Estimates for ideal, clean interfaces

Q: What does ML-estimated r²SCAN+rVV10 give for PrMg₂(100) covered by LiTl(100)?
A: The work of separation is 1.6 J/m².

Q: What does ML-estimated r²SCAN+rVV10 give for CaZnF₄(001) covered by GdTaO₄(001)?
A: The work of separation is 1.7 J/m².

Q: What does ML-estimated r²SCAN+rVV10 give for HfMo₂(110) covered by NbSe₃(101̄)?
A: The work of separation is 2.5 J/m².

Q: What does ML-estimated r²SCAN+rVV10 give for Ca₂Ge(100) covered by BaTe₂(100)?
A: The work of separation is 1.5 J/m².

Task: estimate the ML-estimated r²SCAN+rVV10 result for V(110) on CeO2(111) (fluorite structure) (remark: this method failed a lab check: a work of adhesion's change between two substrates).
Answer: work of separation 3.5 J/m²

Task: estimate the ML-estimated r²SCAN+rVV10 result for the interface between Pd(001) and Mo₂C(111) (ζ-Fe2N structure) (remark: this method has passed no lab check, and failed one on pairs that react).
Answer: work of separation 4 J/m²

Q: What does ML-estimated r²SCAN+rVV10 give for NbSe₃(001) covered by Cu(100)?
A: The work of separation is 1.5 J/m².

Q: What does ML-estimated r²SCAN+rVV10 give for PdTe₂(0001) covered by W₂C(101)?
A: The work of separation is 2.6 J/m².

Task: estimate the ML-estimated r²SCAN+rVV10 result for YPt₂(100) covered by LaCuO₃(011̄2).
Answer: work of separation 5.4 J/m²

Q: What does ML-estimated r²SCAN+rVV10 give for SiGe(110) covered by HfRu(110) (remark: this method failed a lab check: work of separation)?
A: The work of separation is 3.6 J/m².

Task: estimate the ML-estimated r²SCAN+rVV10 result for TaNi₃(001) covered by NiS(112̄0).
Answer: work of separation 2.7 J/m²

Task: estimate the ML-estimated r²SCAN+rVV10 result for Na(100) covered by YCu₅(101̄0).
Answer: work of separation 1.2 J/m²